# ML estimates for known or invented materials (not first-principles results)

According to ML-r²SCAN+rVV10, non-crystalline TiO$_2$–ZnO–GeO$_2$ (48 mol% TiO$_2$, 28 mol% ZnO, 24 mol% GeO$_2$) (remark: a learned potential made the glass) has a mass density of 4.41 g cm⁻³.
According to ML-HSE, Ca$_4$GeO$_6$ (R$\bar{3}$c) has an estimated electronic band gap of 5.29 eV.
According to ML-GGA-PBEsol, La$_{13}$C$_{62}$ (P$\bar{1}$) has an incompressibility of 114 GPa.
According to ML-HSE, AgMgSbSe2 (P21/m) has an estimated electronic band gap of 0.29 eV.
At the ML-r²SCAN level, YbSr$_2$SbO$_6$ (Pnma) shows a hole effective mass of 5.9 m_e.
At the ML-r²SCAN+rVV10 with HSE06 band edges level, F on S's site in SbPS4 (P-1) (in the growth that favours it most) (remark: further charges may be stable) shows a defect formation enthalpy with the Fermi energy at midgap of 0.78 eV.
At the ML-r²SCAN+rVV10 level, GeBr2Cl2 (F-43m) shows a m$_e$* of 0.62 m_e.
At the ML-r²SCAN level, IrCeSiN (P4/nmm) shows an estimated electronic band gap of 0.00 eV.
According to ML-r²SCAN+rVV10 with HSE06 band edges, CdF$_2$ (111) on a SiGe (110) substrate has a VBO (CdF$_2$ − SiGe) of -4.82 eV.
At the ML-r²SCAN level, Sc2NbCr3 (R-3m) shows a formation energy of 0.13 eV atom⁻¹.
According to ML-r²SCAN, a (10$\bar{1}$1) slab of CsRbNi$_4$P$_2$Pd$_2$ (R3) has a specific surface energy of 0.58 J m⁻².
At the ML model of a dielectric-dependent hybrid + spin-orbit coupling level, the PbTiO$_3$/LaAl$_{0.5}$Sc$_{0.5}$O$_3$ interface, pseudomorphic on SrTiO$_3$(001) (remark: this method failed a lab check) shows a CBO (LaAl$_{0.5}$Sc$_{0.5}$O$_3$ − PbTiO$_3$) of 2.83 eV.
According to ML-HSE, a N$_{\mathrm{O}}$ center in antimony(III) phosphate (SbPO$_4$) (P2$_1$/m) (remark: further charges may be stable) has a (+1/0) donor level above the valence band of 0.28 eV.
According to ML-r²SCAN, a (111) slab of C$_{13}$H$_{15}$ClN$_2$O$_4$ (P$\bar{1}$) has an ionization energy of 5.53 eV.
According to ML-r²SCAN, HfAl$_5$C$_4$ (C2/m) has a resistivity ρ at 300 K of 35.2 μΩ cm.
According to ML-r²SCAN+rVV10, HgPF$_6$I (P1) has a formation energy of -2.23 eV atom⁻¹.
According to ML-r²SCAN, AlGa$_3$Mn$_3$ (P$\bar{3}$m1) has a resistivity ρ at 300 K of 36.2 μΩ cm.
At the ML-HSE06 + spin-orbit coupling level, In0.25Al0.75As/Al0.25Ga0.75As0.625Sb0.375 on In0.125Ga0.875As(001) (remark: this method failed a lab check) shows a VBO (In$_{0.25}$Al$_{0.75}$As − Al$_{0.25}$Ga$_{0.75}$As$_{0.625}$Sb$_{0.375}$) of -0.75 eV.
At the ML-r²SCAN with HSE06 band edges level, an O$_{\mathrm{As}}$ center in aktashite (Hg$_3$Cu$_6$As$_4$S$_{12}$) (optimal growth conditions for forming the defect) (remark: further charges may be stable) shows a defect formation enthalpy with the Fermi energy at midgap of 1.93 eV.
According to ML-r²SCAN+rVV10 with HSE06 band edges, monoclinic HfO$_2$ (111) covered by NdCd (100) (remark: this method failed a lab check; 4f levels left out) has a Schottky barrier Φ$_n$ of 0.84 eV.
According to ML-r²SCAN, the (121) surface of IrAgGa4 (Pmmn) has a specific surface energy of 0.94 J m⁻².
According to ML-r²SCAN, Sn$_8$ZnMg$_7$As$_{16}$ (I$\bar{4}$) has a G-modulus of 25.9 GPa.
According to ML-r²SCAN, ZnBa$_3$O$_4$ (Cmc2$_1$) has an estimated electronic band gap of 2.66 eV.
According to ML-r²SCAN+rVV10, a neutral Se vacancy in CdIn4As4Se (R3m) (Se-rich) has an E$_f$ of 2.79 eV.